hexagonal Ni2S3O8 (P6_3mc)
functional: ML-r²SCAN+U and HSE06
largest shear thickness coupling k2: 4.5 %

Mg2CdS3 (Fdd2)
functional: ML-r2SCAN
largest shear thickness coupling k2: 4.6 %

TlZrNbO6 (P42nm)
functional: ML-r²SCAN+U and HSE06
largest shear thickness coupling k2: 0.8 %

sodalite-type Mg4P6N12S
functional: ML-r2SCAN
largest shear thickness coupling k2: 1.1 %